Surrogate-model predictions for materials that may not exist

Formula	Symmetry	System	Theory	Remark	E(0/−) - E_VBM [eV]
triclinic CdInGe2As5Se9	No. 1	C incorporated on the As sublattice (CAs)	ML-HSE06 hybrid DFT	further charges may be stable	0.35
trigonal K2Ba3Na10Bi6	No. 156	Na-on-Bi antisite (NaBi)	ML-r2SCAN with HSE06 band edges	further charges may be stable	0.59
monoclinic Mn(SO3)2	No. 14	Dy incorporated on the Mn sublattice (DyMn)	ML-r2SCAN with HSE06 band edges	further charges may be stable; 4f levels left out	1.65
orthorhombic MgPdPt2O6	No. 65	N incorporated on the O sublattice (NO)	ML-HSE06 hybrid DFT	further charges may be stable	1.03